Estimated by a model fitted to DFT

| Compound | Method | Remark | W_sep [J/m²] |
|---|---|---|---|
| trigonal Ta₂C(01-11)/cubic YPt₂(110) | estimated r²SCAN+rVV10 | - | 3.56 |
| tetragonal Zr₃Te(110)/orthorhombic Bi₂SiO₅(100) | estimated r²SCAN+rVV10 | this method failed a lab check: work of separation | 4.96 |
| Pm-3n V3Ge(100) on P4/mmm PdHg(101) | estimated r²SCAN+rVV10 | - | 2.6 |
| cubic Na₂Te(111)/tetragonal Cu₂ZnSiTe₄(110) | estimated r²SCAN+rVV10 | - | 0.43 |